Surrogate-model predictions

Within ML-predicted r²SCAN+rVV10, cubic Lu2O3(110) on top of cubic Bi4Si3O12(110) is found to have a work of separation of 1.68 J/m².
Within ML-predicted r²SCAN+rVV10, fcc Au(100) on top of cubic CdSe(100) (remark: this method failed a lab check: work of separation) is found to have a work of separation of 0.98 J/m².
β-Mo2N(001) on top of monoclinic ZrTe3(001) was studied in ML-predicted r²SCAN+rVV10, where its work of separation equals 1.55 J/m².
Within ML-predicted r²SCAN+rVV10, cubic Ge(110) on top of CaFe2O4-type SrIn2O4(100) is found to have a work of separation of 1.8 J/m².
Within ML-predicted r²SCAN+rVV10, tetragonal TiAl(110) on top of fcc Ag(110) is found to have a work of separation of 2.43 J/m².
Within ML-predicted r²SCAN+rVV10, orthorhombic YGe3(010) on top of bcc Ta(111) is found to have a work of separation of 4.51 J/m².
Heusler Co2MnSn(110) on top of bcc V(110) was studied in ML-predicted r²SCAN+rVV10, where its work of separation equals 5.18 J/m².
Within ML-predicted r²SCAN+rVV10, B2 YAg(100) on top of pyrochlore Ca2Ta2O7(100) (remark: this method failed a lab check: work of separation) is found to have a work of separation of 2.11 J/m².
tetragonal TaMoN(001) on top of fcc Au(100) was studied in ML-predicted r²SCAN+rVV10, where its work of separation equals 1.86 J/m².
Within ML-predicted r²SCAN+rVV10, monoclinic Pt3Si(10-1) on top of tetragonal SmSF(001) (remark: this method failed a lab check: work of separation) is found to have a work of separation of 1.18 J/m².
rhombohedral TlErS2(0001) on top of rhombohedral RbYS2(11-20) was studied in ML-predicted r²SCAN+rVV10, where its work of separation equals 0.3 J/m².
Within ML-predicted r²SCAN+rVV10, rhombohedral Bi(0001) on top of hexagonal Ti2GaC(0001) is found to have a work of separation of 2.05 J/m².
monoclinic Ni3Sn4(100) on top of tetragonal RbAlF4(100) was studied in ML-predicted r²SCAN+rVV10 (remark: this method failed a lab check: work of separation), where its work of separation equals 0.5 J/m².
Within ML-predicted r²SCAN+rVV10, cubic HfPdSn(110) on top of cubic GaSb(110) is found to have a work of separation of 2.37 J/m².
Within ML-predicted r²SCAN+rVV10, tetragonal CoGa3(001) on top of fcc Ag(100) is found to have a work of separation of 2.14 J/m².
orthorhombic W2C(111) on top of tetragonal CaMoO4(101) was studied in ML-predicted r²SCAN+rVV10 (remark: this method failed a lab check: work of separation), where its work of separation equals 1.58 J/m².
a Sb(0001)/calcium hexaboride-type LaB6(111) stack was studied in ML-predicted r²SCAN+rVV10 (remark: this method has passed no lab check, and failed one on pairs that react), where its work of separation equals 0.54 J/m².
bcc Ta(100) on top of cubic CsCl(110) was studied in ML-predicted r²SCAN+rVV10 (remark: this method failed a lab check: work of separation), where its work of separation equals 0.54 J/m².
Within ML-predicted r²SCAN+rVV10, cubic MgAu(110) on top of C15 NdMg2(110) is found to have a work of separation of 1.84 J/m².
orthorhombic PdSi(011) on top of α-V3S(110) was studied in ML-predicted r²SCAN+rVV10, where its work of separation equals 2.74 J/m².
an Al(111)/FeSi-type CoSi(110) stack was studied in ML-predicted r²SCAN+rVV10 (remark: this method has passed no lab check, and failed one on pairs that react), where its work of separation equals 2.3 J/m².
Within ML-predicted r²SCAN+rVV10, perovskite CaSnO3(001) on top of cubic CdTe(110) is found to have a work of separation of 0.56 J/m².
Within ML-predicted r²SCAN+rVV10, L12 VRh3(100) on top of tetragonal Ba3TiS5(001) (remark: this method failed a lab check: work of separation) is found to have a work of separation of 1.51 J/m².
Within ML-predicted r²SCAN+rVV10, cubic Ni3Ge(100) on top of hexagonal Ti2InN(0001) is found to have a work of separation of 5.69 J/m².